V2NiRh in #123 was studied in ML-r2SCAN, where its bulk modulus equals 227 GPa. Within ML-r2SCAN, Cs2Ca6Ni3Te4Pd10 in #8 is found to have a bulk modulus of 40.2 GPa.